Learned estimates of DFT results:

C14H12FeN2O4S (P-1) by ML-r2SCAN+rVV10 => estimated least direct gap 2.25 eV
Ga4CO4 (Cmc21) by ML-r2SCAN => estimated least direct gap 3.01 eV
Ca$_{2}$HoBr$_{2}$F$_{5}$ (C2/m) by ML-r2SCAN+rVV10 (remark: 4f levels left out) => estimated least direct gap 5.41 eV
NaMoO$_{4}$ (P2/c) by ML-r2SCAN => estimated least direct gap 2.61 eV
TlTa3O9 (P21/m) by ML-HSE06 => estimated least direct gap 3.34 eV
Dy$_{2}$O$_{2}$(SO$_{4}$) (C2/c) by ML-HSE06 (remark: 4f levels left out) => estimated least direct gap 7.17 eV
Li$_{3}$NdCr$_{3}$O$_{12}$ (I4/mmm) by ML-r2SCAN+rVV10 (remark: 4f levels left out) => estimated least direct gap 2.64 eV
Tl3Ce2AcS6 (C2/m) by ML-HSE06 => estimated least direct gap 2.98 eV